Surrogate-model predictions

crystal & method & remark & result \\
\hline
cubic GeTe(110) with a HfC(100) overlayer & ML-r2SCAN+rVV10 & this method failed a lab check: work of separation & work of separation per unit area 1.05 J/m^2 \\
AuSn(0001) with a Pd$_{13}$Te$_3$(111) overlayer & ML-r2SCAN+rVV10 & - & work of separation per unit area 2.86 J/m^2 \\
P3221 SiO2(10-11) on Pm-3m Ca3SnO(110) & ML-r2SCAN+rVV10 & - & work of separation per unit area 2.79 J/m^2 \\
MgBr$_2$(0001) with a NbAs(001) overlayer & ML-r2SCAN+rVV10 & this method failed a lab check: work of separation & work of separation per unit area 0.69 J/m^2 \\
SrN$_2$O$_6$(100) with a Sb$_2$S$_3$(101) overlayer & ML-r2SCAN+rVV10 & - & work of separation per unit area 0.21 J/m^2 \\
Sn(110) with a TiGe$_2$(111) overlayer & ML-r2SCAN+rVV10 & - & work of separation per unit area 1.58 J/m^2 \\
Na(111) with a Ni$_3$Sn$_4$(001) overlayer & ML-r2SCAN+rVV10 & - & work of separation per unit area 1.06 J/m^2 \\
P63/mmc InGaO3(0001) on P-4m2 Ga2AsP(001) [zincblende (100)] & ML-r2SCAN+rVV10 & - & work of separation per unit area 1.83 J/m^2 \\
La(111) on SrMoO4(112) (scheelite structure) & ML-r2SCAN+rVV10 & this method failed a lab check: a work of adhesion's change between two substrates & interface separation energy 1.69 J/m^2 \\
Ni$_3$P(110) with a Nb$_5$B$_6$(010) overlayer & ML-r2SCAN+rVV10 & - & work of separation per unit area 4.15 J/m^2 \\
Tl(10$\bar{1}$0) with a TaB$_2$(10$\bar{1}$2) overlayer & ML-r2SCAN+rVV10 & - & work of separation per unit area 1.96 J/m^2 \\
CoGe$_2$(110) with a Ta$_2$B(001) overlayer & ML-r2SCAN+rVV10 & - & work of separation per unit area 4.92 J/m^2 \\
MnTe(0001) with a MoP(10$\bar{1}$1) overlayer & ML-r2SCAN+rVV10 & this method failed a lab check: work of separation & work of separation per unit area 1.45 J/m^2 \\
I4/mcm Cr5B3(101) on Im-3m V(110) & ML-r2SCAN+rVV10 & - & work of separation per unit area 5.92 J/m^2 \\
Ca$_3$BiN(100) with a rhombohedral Al$_2$O$_3$(01$\bar{1}$2) overlayer & ML-r2SCAN+rVV10 & - & work of separation per unit area 1.62 J/m^2 \\
ThSe(100) with a TaS$_2$(0001) overlayer & ML-r2SCAN+rVV10 & - & work of separation per unit area 2.02 J/m^2 \\
Pm-3m VRh3(111) on I4/mmm WSi2(110) & ML-r2SCAN+rVV10 & - & work of separation per unit area 4.98 J/m^2 \\
ZrNi$_3$(10$\bar{1}$1) with an Al(110) overlayer & ML-r2SCAN+rVV10 & - & work of separation per unit area 4.54 J/m^2 \\
ThOTe(001) with a cubic GeTe(110) overlayer & ML-r2SCAN+rVV10 & - & work of separation per unit area 0.39 J/m^2 \\
HfMo$_2$(100) with a Zr$_3$Ge(100) overlayer & ML-r2SCAN+rVV10 & - & work of separation per unit area 4.4 J/m^2 \\
P63/mmc MoTe2(0001) on Fm-3m SnTe(111) & ML-r2SCAN+rVV10 & - & work of separation per unit area 0.28 J/m^2 \\
Zr$_3$O(0001) with a V$_2$AlC(0001) overlayer & ML-r2SCAN+rVV10 & - & work of separation per unit area 4.63 J/m^2 \\
TiAl(101)/TiSi$_2$(010) (C54 type) stack & ML-r2SCAN+rVV10 & this method has passed no lab check, and failed one on pairs that react & interface separation energy 3.34 J/m^2 \\
IrSi(011) with an YGa$_2$(0001) overlayer & ML-r2SCAN+rVV10 & - & work of separation per unit area 3.4 J/m^2 \\
Cu$_3$TaSe$_4$(110) with a BaSiN$_2$(010) overlayer & ML-r2SCAN+rVV10 & - & work of separation per unit area 0.97 J/m^2 \\
LaNi$_2$(111) with an YSb(100) overlayer & ML-r2SCAN+rVV10 & - & work of separation per unit area 1.47 J/m^2 \\
BaMg$_2$Bi$_2$(0001) with a WS$_2$(0001) overlayer & ML-r2SCAN+rVV10 & - & work of separation per unit area 0.38 J/m^2 \\
Pm-3m TbHg(100) on I4/mmm Ba2ZrO4(001) & ML-r2SCAN+rVV10 & this method failed a lab check: work of separation & work of separation per unit area 1.27 J/m^2 \\
ZrW$_2$(100) with an Ag(100) overlayer & ML-r2SCAN+rVV10 & - & work of separation per unit area 3.02 J/m^2 \\
SrIn$_2$O$_4$(001) with a TiSi(210) overlayer & ML-r2SCAN+rVV10 & this method failed a lab check: work of separation & work of separation per unit area 1.51 J/m^2 \\
Pm-3m YbIn(110) on Pm-3m Cu3Au(111) & ML-r2SCAN+rVV10 & - & work of separation per unit area 2.61 J/m^2 \\
I4/mcm Mo2B(211) on I4/mmm TiGa3(112) & ML-r2SCAN+rVV10 & - & work of separation per unit area 3.76 J/m^2 \\